Estimated by a model fitted to DFT

| crystal | symmetry | case | method | remark | result |
|---|---|---|---|---|---|
| gallium nitride GaN | - | vanadium interstitial paired with an oxygen interstitial | ML-HSE06 | - | binding energy E_b (Fermi level in the middle of the gap, positive if bound) 1.42 eV |
| quartz (SiO2) | P3221 | Sr atom occupying a Si site paired with a Na_i interstitial | ML-predicted HSE06 | - | binding energy (attraction positive) for Sr_Si(-1) + Na_i(+1) → Sr_Si–Na_i(0) 1.89 eV |
| w-AlN | - | complex of substitutional C on the N sublattice and a N interstitial | ML-HSE06 | shallow levels aren't counted | position of the +3/+2 level above the VBM 0.46 eV |
| polar orthorhombic HfO2 | - | F_O-P_O pair | ML-HSE06 | shallow levels aren't counted | position of the +4/+2 level above the VBM 2.2 eV |
| 4H-SiC | - | Be occupying one Si site adjacent to Te on the C sublattice | ML-estimated HSE06 | - | defect-pair binding energy for Be_Si(-2) + Te_C(+2) → Be_Si–Te_C(0) 3.5 eV |
| ZrO2 | - | Ti_Zr–V_Zr complex with charge -4, tetragonal | ML-r2SCAN | - | migration energy 2.94 eV |
| TiO2 | I41/amd | F on interstitial sites with charge +1, anatase | ML-estimated HSE06 | - | kinetic barrier to long-range diffusion 2.05 eV |
| theta-Al2O3 | - | As at a site normally held by O with a single Ca atom replacing Al as its nearest neighbour | surrogate HSE06 | shallow levels aren't counted | transition level above valence band (-1/-2) 4.02 eV |
| beta-Ga2O3 | - | Cl_O-Lu_Ga pair | ML-estimated HSE06 | - | binding energy of the neutral pair -0.18 eV |
| zinc-blende BN | - | V_B-F_i pair | estimated HSE06 | - | neutral-state association energy 4.33 eV |
| α-quartz GeO2 | P3121 | P_O-N_i pair | surrogate HSE06 | - | binding energy (positive if they attract) (P_O(-1) + N_i(-1) → P_O–N_i(-2)) 0.61 eV |
| HfZrO4 | Pc | complex of Re on the Zr sublattice and an extra H atom between lattice sites at nearest-neighbour separation, an ordered alloy | surrogate HSE06 | - | reaction energy gain for Re_Zr(-1) + H_i(-1) → Re_Zr–H_i(-2) 0.25 eV |
| β-Si3N4 | - | Si substituting for N beside Sc on the Si site | ML-predicted HSE06 | - | binding energy (positive if they attract) (Sc_Si(-1) + Si_N(-1) → Sc_Si–Si_N(-2)) -0.81 eV |
| c-Si | - | Sb on Si's site next to Zn on Si's site | ML-estimated HSE06 | shallow levels aren't counted | energy of the 0/-1 transition above the valence band top 0.29 eV |